Approximate values from a learned model for real and hypothetical materials (not calculations)

ML-r2SCAN+rVV10 predicts that BiHfFr2TeH3 in Amm2, No. 38 has a hole effective mass mp* of 0.68 m₀.
ML-r2SCAN+rVV10 predicts that CdZnSb4 in P21/c has a shear modulus μ of 20.3 GPa.
ML-DFT (r2SCAN) predicts that intermetallic SnRhCuZn in F-43m, No. 216 has a heat of formation of -0.20 eV atom⁻¹.
ML-DFT (r2SCAN) predicts that MgAg2P2S6 in C2/c, No. 15 has an average linear thermal expansion coefficient at room temperature of 15.1 ppm/K.